Machine-learning estimates, not calculations

Within estimated r²SCAN+rVV10, FeNi(001)/CaMg2Bi2(10-11) (remark: this method failed a lab check: work of separation) is found to have a work of separation (WoS) of 1.12 J m-2.
Within estimated r²SCAN+rVV10, Pm-3n Nb3Au(110) on Fm-3m PtIn2(110) is found to have a work of separation (WoS) of 3.18 J m-2.
Within estimated r²SCAN+rVV10, SrAg5(0001)/BaHfN2(001) (remark: this method failed a lab check: work of separation) is found to have a work of separation (WoS) of 0.78 J m-2.
Within estimated r²SCAN+rVV10, HfB2(11-20)/YPt2(100) is found to have a work of separation (WoS) of 3.98 J m-2.
BaMoO3(110)/perovskite CaSnO3(100) was studied in estimated r²SCAN+rVV10 (remark: this method failed a lab check: work of separation), where its work of separation (WoS) equals 3.06 J m-2.
P6/mmm VB2(10-11) on P63/mmc PtSn(10-10) was studied in estimated r²SCAN+rVV10, where its work of separation (WoS) equals 1.58 J m-2.
Within estimated r²SCAN+rVV10, B-terminated W2B(001) covered by Mg(0001) (remark: this method has passed no lab check, and failed one on pairs that react) is found to have an interfacial cleavage energy of 2.4 J m-2.
Within estimated r²SCAN+rVV10, F-43m CuI(100) on R-3 Ba2BiSbO6(01-12) is found to have a work of separation (WoS) of 0.77 J m-2.
CdSiAs2(110)/Rb2O(111) was studied in estimated r²SCAN+rVV10, where its work of separation (WoS) equals 0.39 J m-2.
Ca(111)/YMg(110) was studied in estimated r²SCAN+rVV10, where its work of separation (WoS) equals 1.32 J m-2.
R-3m B13C2(01-15) on P4/nmm PrOI(001) was studied in estimated r²SCAN+rVV10 (remark: this method failed a lab check: work of separation), where its work of separation (WoS) equals 0.37 J m-2.
Within estimated r²SCAN+rVV10, Fm-3m Pd(110) on P3221 SiO2(01-11) (remark: this method failed a lab check: work of separation) is found to have a work of separation (WoS) of 1.35 J m-2.
Zr(0001)/Sr(10-10) was studied in estimated r²SCAN+rVV10, where its work of separation (WoS) equals 1.8 J m-2.
NdCd(110)/LaCuO3(01-12) was studied in estimated r²SCAN+rVV10, where its work of separation (WoS) equals 5.43 J m-2.
Mo2N(001)/CoSn2(101) was studied in estimated r²SCAN+rVV10, where its work of separation (WoS) equals 2.28 J m-2.
ErSb(100)/Ca4Bi2O(001) was studied in estimated r²SCAN+rVV10 (remark: this method failed a lab check: work of separation), where its work of separation (WoS) equals 0.61 J m-2.
TaRu(110)/BaNb4O6(001) was studied in estimated r²SCAN+rVV10, where its work of separation (WoS) equals 2.39 J m-2.
Within estimated r²SCAN+rVV10, P4/mmm Ba2Nb5O9(001) on Fm-3m NaBr(100) (remark: this method failed a lab check: work of separation) is found to have a work of separation (WoS) of 0.95 J m-2.
Within estimated r²SCAN+rVV10, Ba4Ta2O9(0001)/RuP2(010) is found to have a work of separation (WoS) of 0.5 J m-2.
Within estimated r²SCAN+rVV10, polar orthorhombic hafnia-structured HfO2(100) covered by Ni(001) (remark: this method failed a lab check: a work of adhesion's change between two substrates) is found to have an interfacial cleavage energy of 1.79 J m-2.
Within estimated r²SCAN+rVV10, InGaO3(0001)/CaS(100) is found to have a work of separation (WoS) of 0.7 J m-2.
Within estimated r²SCAN+rVV10, Ag(111)/Mo3Ga(110) is found to have a work of separation (WoS) of 2.88 J m-2.
Within estimated r²SCAN+rVV10, MgPd(100)/MgI2(0001) (remark: this method failed a lab check: work of separation) is found to have a work of separation (WoS) of 0.62 J m-2.
YSb(100)/GaSb(110) was studied in estimated r²SCAN+rVV10 (remark: this method failed a lab check: work of separation), where its work of separation (WoS) equals 0.58 J m-2.
FePt(101)/ZnSiO3(100) was studied in estimated r²SCAN+rVV10 (remark: this method failed a lab check: work of separation), where its work of separation (WoS) equals 1.12 J m-2.
Within estimated r²SCAN+rVV10, ScPd3(100)/LaYO3(100) (remark: this method failed a lab check: work of separation) is found to have a work of separation (WoS) of 1.81 J m-2.
tetragonal GeO2(110)/KO(110) was studied in estimated r²SCAN+rVV10, where its work of separation (WoS) equals 1.33 J m-2.
TbMg(100)/Ta2N(0001) was studied in estimated r²SCAN+rVV10, where its work of separation (WoS) equals 3.67 J m-2.
Hf2Si(101)/BaNb4O6(100) was studied in estimated r²SCAN+rVV10, where its work of separation (WoS) equals 3.02 J m-2.
Fm-3m NaCl(100) on Fm-3m GeTe(100) was studied in estimated r²SCAN+rVV10, where its work of separation (WoS) equals 0.2 J m-2.
Hf2S(10-12)/SrSn(010) was studied in estimated r²SCAN+rVV10, where its work of separation (WoS) equals 1.41 J m-2.
Within estimated r²SCAN+rVV10, TiAl(001)/SrPd2(111) is found to have a work of separation (WoS) of 2.57 J m-2.